{"formula": "HoMnGa5PC4", "sg": "Pnma", "xc": "ML-DFT-r2SCAN", "mean sound speed [km/s]": 4.05}